interface between crystalline Ca3Os and a-Al2O3, with 7 O/nm² at the interface by ML-r2SCAN meta-GGA (remark: a learned potential made the glass) -> unrelaxed W_sep 2.36 J/m2
Co5Ir4Ge (cobalt iridium germanide) [P4/m], (110) slab by ML-r2SCAN meta-GGA -> workfunction 4.73 eV
B13Gd3O24 [C2] by ML-r2SCAN meta-GGA (remark: without LO-TO splitting) -> highest Γ-point phonon frequency 1624 cm-1
cubic Fe (100) on tetragonal ZrSiO4 (100) by ML-r2SCAN+rVV10 (remark: this method failed a lab check) -> interfacial work of separation 1.24 J/m2
Cs4RbInGeTeS5 [P1] by ML-r2SCAN+rVV10 -> rigidity modulus 6.1 GPa
W8Mo5Te26 (tungsten molybdenum telluride) [Ama2], Te-site vacancy by ML-r2SCAN with HSE06 band edges (remark: further charges may be stable) -> E(0/+1) - E_VBM 0.43 eV
RhTe2–1L-ZrNCl interface by ML-r2SCAN+rVV10 with HSE06 band edges (remark: this method failed a lab check) -> electron injection barrier 0.50 eV
Sr3CaTh6Sb5 (strontium calcium thorium antimonide) [I4/mmm], (001) slab by an ML model of the study of adsorption in HSE06 (starting from r2SCAN's structures) -> ΔE_ads(OH) at the HSE06 level -1.68 eV
glassy Ti-doped In2O3 (22 cation % Ti) by ML-r2SCAN meta-GGA (remark: a learned potential made the glass) -> static relative permittivity 18.9
ZrIr2 deposited on 6H-SiC (000-1) by ML-r2SCAN meta-GGA -> specific interfacial energy 1.21 J/m2
BiAl(PO4)2 [C2/m] by ML-r2SCAN meta-GGA (remark: without LO-TO splitting) -> highest Γ-point phonon frequency 1181 cm-1
Na6Sr3Sb3P [P1] by ML-GW (G0W0 from r2SCAN) -> predicted band gap 1.90 eV
WSi-terminated W5Si3 (110) (W5Si3 type)/Ir (111) interface by ML-r2SCAN+rVV10 (remark: this method failed a lab check) -> interfacial work of separation 5.49 J/m2
RbICl2 [R-3m] by ML-r2SCAN+rVV10 -> hole eff. mass 2.35 m_e
ScSb on AlN(0001) by ML-r2SCAN with HSE06 band edges (remark: this method failed a lab check) -> electron injection barrier 2.41 eV
Li2Zn2C3 (lithium zinc carbide) [P-3m1] by ML-r2SCAN meta-GGA -> αV/3 at 300 K 20.7 ×10⁻⁶ K⁻¹